Estimated by a model fitted to DFT

According to surrogate HSE06, Sr on Zn's site next to Ti on Zn's site in ZnTe [F-43m] has a binding energy (positive if they attract) (Sr_Zn(0) + Ti_Zn(0) → Sr_Zn–Ti_Zn(0)) of 0.13 eV. At the estimated HSE06 level, substitutional As on the O site next to C substituting for O in wurtzite BeO shows a complex binding energy with E_F at mid-gap of 1.46 eV.